Surrogate-model predictions

Crystal	Method	Remark	Work of separation [J m⁻²]
rhombohedral ferric oxide (0001) with a rhombohedral antimony(0001) overlayer	surrogate r²SCAN+rVV10	this method failed a lab check: work of separation	0.75
orthorhombic silver sulfate (011) with a cubic aluminum arsenide (110) overlayer	surrogate r²SCAN+rVV10	-	1.64
Ca(111) on BaWO4(101) (scheelite structure)	surrogate r²SCAN+rVV10	this method failed a lab check: a work of adhesion's change between two substrates	0.77
hexagonal rhenium(10$\bar{1}$0) with a hexagonal Ti$_2$AlC(0001) overlayer	surrogate r²SCAN+rVV10	-	5.54
cubic AuZn(111) with a cubic yttrium dihydride (111) overlayer	surrogate r²SCAN+rVV10	-	1.97
Cmcm BaPd(111) on Fm-3m Al(111)	surrogate r²SCAN+rVV10	-	1.78
cubic strontium zirconate (100) with a CsCl-type VTc(100) overlayer	surrogate r²SCAN+rVV10	this method failed a lab check: work of separation	3.16
Pm-3m FeRh(100) on I4/mmm MoSi2(101)	surrogate r²SCAN+rVV10	-	3.98